A fitted model's guesses for real and hypothetical materials:

* Br9 Cs3 Mn2 Pb1 (P3m1, no. 156): ML-r2SCAN+U+rVV10 valence-band separation E_v1 − E_v2 within the VBM spin channel 0.116 eV
* tetragonal AgYTe2 (100) on a cubic BaSnO3 (110) substrate: ML-r2SCAN+rVV10 minimum distance across the interface d_min 2.07 Å